Machine-learning estimates, not calculations

Formula & Symmetry & Case & Method & Result \\
\hline
rock-salt MgO & - & -3 state of substitutional Na on the Mg sublattice diffusing with a Mg vacancy & surrogate r2SCAN & long-range migration barrier 2.03 eV \\
Al2O3 & - & +3 state of Sb interstitial, θ-phase & surrogate HSE06 & migration barrier 1.39 eV \\
NiSi & - & Co_Si–V_Si complex, orthorhombic & estimated r2SCAN & hopping barrier for long-range diffusion 1.77 eV \\
Ir & - & He_int, fcc & ML-predicted r2SCAN & kinetic barrier to long-range diffusion 0.37 eV \\
TiO2 & - & Lu_Ti with a neighbouring V_Ti, q = -5, rutile & ML-r2SCAN & rate-limiting migration barrier 2.13 eV \\
SnO & - & S_O + V_O complex in charge state 0, tetragonal & surrogate r2SCAN & diffusion barrier 2.51 eV \\
Sc2O3 & Ia-3 & 0 state of mobile interstitial Sn, bixbyite & ML-estimated r2SCAN & kinetic barrier to long-range diffusion 1.19 eV \\
BeO & P63mc & Hf(Be) diffusing via V(Be) with charge 0, wurtzite & estimated r2SCAN & diffusion barrier 2.55 eV \\
rutile GeO2 & - & Fe_Ge with a neighbouring V_Ge in the -5 charge state & estimated HSE06 & diffusion barrier 2.47 eV \\
Si & - & 0 state of Re_int, diamond-cubic & surrogate r2SCAN & migration barrier 1.57 eV \\
C & Fd-3m & O(C) diffusing via V(C) with charge 0, diamond-cubic & estimated HSE06 & migration energy 6.43 eV \\
polar orthorhombic HfO2 & - & Ag interstitial, q = +2 & ML-estimated r2SCAN & energy barrier for diffusion (excluding formation) 1.78 eV \\
SiO2 & - & interstitially diffusing Cr, q = +3, α-quartz & estimated r2SCAN & energy barrier for diffusion (excluding formation) 0.52 eV \\
BN & F-43m & -5 state of K(B) diffusing via V(B), zinc-blende & estimated r2SCAN & migration energy 3.52 eV \\
GaN & P63mc & substitutional F on the N sublattice diffusing with a N vacancy carrying total charge +1, wurtzite & ML-r2SCAN & energy barrier for diffusion (excluding formation) 3.81 eV \\
ZrSiO4 & - & Al_i(+1), zircon-type & ML-predicted HSE06 & migration enthalpy 1.31 eV \\
ZnO & P63mc & Nb atom at an interstitial site, q = +2, wurtzite & ML-HSE06 & diffusion barrier 1.02 eV \\
Ga2O3 & C2/m & W_i in charge state +2, β-phase & surrogate r2SCAN & migration enthalpy 1.28 eV \\
SnO2 & P42/mnm & S hopping via vacancies, rutile, on O's site, paired with a vacancy of O, charge 0 & surrogate r2SCAN & migration barrier 2.99 eV \\
Ge & - & +1 state of vacancy-mediated Na_Ge (V_Ge partner), diamond-cubic & ML-estimated r2SCAN & kinetic barrier to long-range diffusion 1.69 eV \\
LaAlO3 & - & interstitial Pd carrying total charge +2, rhombohedral & ML-predicted HSE06 & migration barrier 2.24 eV \\
zinc-blende GaAs & - & W interstitial in charge state 0 & ML-predicted HSE06 & migration enthalpy 1.3 eV \\
zinc-blende ZnTe & - & Pt(i), q = +2 & ML-predicted r2SCAN & migration energy 0.77 eV \\
GaSb & F-43m & W_Ga-V_Ga pair, q = -1, zinc-blende & ML-estimated r2SCAN & migration barrier 1.9 eV \\